Machine-learning estimates for known or invented materials (not simulated directly)

ML-r2SCAN+rVV10 gives InP (110) on top of Sn (101) (remark: this method failed a lab check) a work of separation of 0.94 J/m².

ML-r2SCAN+rVV10 predicts that Ca2Nb2O7 (110) on top of LaSb5O12 (10-14) (remark: this method failed a lab check) has a work of separation of 1.29 J/m².

ML-r2SCAN+rVV10 predicts that Ba4As2O (001) on top of HfS2 (0001) (remark: this method failed a lab check) has a work of separation of 0.61 J/m².

ML-r2SCAN+rVV10 predicts that I4/mmm WSi2(001) on Cc Cu2GeSe3(010) (remark: this method failed a lab check) has a work of separation of 1.67 J/m².

ML-r2SCAN+rVV10 predicts that Ar (111) on top of MgB9N (0001) (remark: this method failed a lab check) has a work of separation of 0.15 J/m².

ML-r2SCAN+rVV10 gives Ni2In3 (0001) on top of BeO (10-10) (remark: this method failed a lab check) a work of separation of 0.60 J/m².

ML-r2SCAN+rVV10 gives ScSi (010) on top of Ru (10-10), fit 4 (remark: this method failed a lab check) a work of separation of 4.06 J/m².

ML-r2SCAN+rVV10 predicts that SrBi2Ta2O9 (110) on top of Ta5B6 (010) (remark: this method failed a lab check) has a work of separation of 2.39 J/m².

ML-r2SCAN+rVV10 predicts that P63/mmc V2AlC(0001) on Fd-3m Si(111) (remark: this method failed a lab check) has a work of separation of 4.08 J/m².

ML-r2SCAN+rVV10 gives Fm-3m TiC(100) on I4/mmm Rb2HgO2(001) (remark: this method failed a lab check) a work of separation of 0.30 J/m².

ML-r2SCAN+rVV10 predicts that Li (100) on top of BaCl2 (100) (remark: this method failed a lab check) has a work of separation of 0.39 J/m².

ML-r2SCAN+rVV10 predicts that P63/mmc Nb2GaC(10-10) on I41/amd ZrS2(101) (remark: this method failed a lab check) has a work of separation of 1.05 J/m².

ML-r2SCAN+rVV10 gives MgTe2O5 (010) on top of Ge2As2Te5 (0001), fit 2 (remark: this method failed a lab check) a work of separation of 0.26 J/m².

ML-r2SCAN+rVV10 predicts that WSi2 (110) on top of CaTiO3 (001) (remark: this method failed a lab check) has a work of separation of 1.49 J/m².

ML-r2SCAN+rVV10 predicts that Bi2MoO6 (120) on top of CuGaSe2 (103) (remark: this method failed a lab check) has a work of separation of 0.74 J/m².

ML-r2SCAN+rVV10 predicts that tetragonal MoO2 (101) on top of Ag2BaSnS4 (010) (remark: this method failed a lab check) has a work of separation of 0.92 J/m².

ML-r2SCAN+rVV10 gives CuBS2 (101) on top of Nb2O5 (100) (remark: this method failed a lab check) a work of separation of 0.72 J/m².

ML-r2SCAN+rVV10 predicts that BaO (100) on top of orthorhombic AlGaAs2 (010) [wurtzite (10-10)] (remark: this method failed a lab check) has a work of separation of 0.63 J/m².

ML-r2SCAN+rVV10 gives TmMg (100) on top of Mo3B2 (100) (remark: this method failed a lab check) a work of separation of 4.10 J/m².

ML-r2SCAN+rVV10 gives Mg (10-11) on top of Cu2SnS3 (010) (remark: this method failed a lab check) a work of separation of 1.65 J/m².

ML-r2SCAN+rVV10 predicts that Na2PtO2 (001) on top of HgCdTe2 (100) [zincblende (110)] (remark: this method failed a lab check) has a work of separation of 0.40 J/m².

ML-r2SCAN+rVV10 predicts that AlPO4 (0001) on top of rhombohedral MoSe2 (0001) (remark: this method failed a lab check) has a work of separation of 0.32 J/m².

ML-r2SCAN+rVV10 predicts that NaCl (100) on top of YVO4 (100) (remark: this method failed a lab check) has a work of separation of 0.52 J/m².

ML-r2SCAN+rVV10 predicts that SrMg2Sb2 (0001) on top of CoRh (110) [Pm-3m] (remark: this method failed a lab check) has a work of separation of 2.18 J/m².

ML-r2SCAN+rVV10 gives ErMg (111) on top of ZnSnF6 (01-12) (remark: this method failed a lab check) a work of separation of 4.93 J/m².

ML-r2SCAN+rVV10 gives YCu5 (11-21) on top of In (110), fit 2 (remark: this method failed a lab check) a work of separation of 2.10 J/m².

ML-r2SCAN+rVV10 gives Cu3Al (100) on top of Sr3P2O8 (0001) (remark: this method failed a lab check) a work of separation of 0.52 J/m².

ML-r2SCAN+rVV10 gives Ir (110) on top of ZnAs2 (100) (remark: this method failed a lab check) a work of separation of 3.10 J/m².

ML-r2SCAN+rVV10 gives MgTe (10-10) on top of ZnO (10-10) (remark: this method failed a lab check) a work of separation of 1.06 J/m².

ML-r2SCAN+rVV10 gives Lu (0001) on top of KTbS2 (10-14) (remark: this method failed a lab check) a work of separation of 1.13 J/m².

ML-r2SCAN+rVV10 gives HoHg (100) on top of Sb2Te3 (0001) (remark: this method failed a lab check) a work of separation of 2.58 J/m².

ML-r2SCAN+rVV10 predicts that ScSi (010) on top of CrN (100) (remark: this method failed a lab check) has a work of separation of 1.93 J/m².